antimony nitride (space group P213, #198)
functional: ML-DFT (r2SCAN)
remark: without LO-TO splitting
highest-frequency Γ mode without LO–TO splitting: 851 1/cm

WTm2S6 (space group P3m1)
functional: ML-r2SCAN+rVV10
remark: without LO-TO splitting
highest-frequency Γ mode without LO–TO splitting: 404 1/cm